Learned estimates of DFT results for possibly hypothetical materials

Calculations on a (150)-oriented surface of orthorhombic LiBaNpTe₃ (Cmcm) with ML-r²SCAN+rVV10 yield a surface energy of 0.54 J/m2.
With ML-r2SCAN meta-GGA, we obtain for amorphous Si41Zn26Ge24Co9 oxide (remark: a learned potential made the glass) a static dielectric constant of 6.78.
Calculations on Mg3Al8Si9Ag4Sn12 (Cmcm) with ML-r2SCAN meta-GGA yield a shear modulus of 30.9 GPa.
Calculations on FeTi2NbO8 (Amm2) with ML-PBEsol+U, on the structure from r²SCAN+U yield an electronic permittivity of 7.51.